Approximate values: calculated results with some random noise added.

The approximate HSE06 data give the solute segregation energy ΔE$_{seg}$ referenced to a bulk-like site in Si for the Si$_{0.75}$Ge$_{0.25}$/Si(001) heterojunction with Mg on an interfacial Ge or Si site (at a coverage of 1.69 × 10¹⁴ atoms cm⁻²) (remark: the alloy is an ordered stand-in) as about -0.34 eV.
Within approximate r²SCAN, the highest saddle-point energy for solute jumps for Se migration by the vacancy mechanism in AlAs (F-43m, zinc-blende, on As's site, paired with a vacancy of As, charge +2) (remark: The guest and the vacancy have formal charges of one sign, so they may repel, and be kept together only by the definition) comes to 2.16 eV.
If approximate HSE06 is used for vacancy-assisted diffusion of substitutional Se on Te sites in zinc telluride (F$\bar{4}$3m, zinc-blende, charge state +2), the resulting highest saddle-point energy for solute jumps is 2.0 eV.
For reference, the approximate HSE06 metastable (0/1-) charge transition level below the CBM for the H$_{i}$–Vac$_{O}$ pair in hexagonal germanium dioxide is 0.73 eV.
System: interstitial Ni diffusion in alumina (R$\bar{3}$c, corundum, charge state +2, unpaired electrons: 2) (remark: By the program's test, r2SCAN's top is a crossing of two electronic states, and not a smooth saddle); functional: approximate r²SCAN; three-dimensional migration energy: about 3.18 eV.
The predicted binding energy E$_b$ ((Si$_{Al}$-Zr$_{Al}$)$^{1-}$ from Si$_{Al}^{1+}$ + Zr$_{Al}^{1-}$ + e⁻, positive means attraction) for the Zr$_{Al}$–Si$_{Al}$ pair in 2H-aluminum nitride (remark: the host may rearrange around Si_Al–Zr_Al(-1)), using approximate HSE06, is about 1.61 eV.
Method: approximate r²SCAN (VASP, on a learned potential's structure, cutoff ev: 450, mesh ang: 32, semicore: True); property: grain boundary segregation energy per defect; structure: a (10-11) grain boundary in Ru with C in hole 1; value: -0.40 eV.
For Ga_Ge at the a-Ti$_{0.33}$(Si,Ge)0.67/Si$_{0.5}$Ge$_{0.5}$ interface (layer 1, site 3, neighbors: 2 Ti + 1 Ge + 2 Si, sample 3), the ΔSBH for electrons expected from approximate r²SCAN (VASP, relaxed) is 0.39 eV.
Going by approximate r²SCAN, the (0/1-) charge transition level above the VBM for the Vac$_{O}$–Hf$_{Al}$ pair in α-alumina should be 6.09 eV.
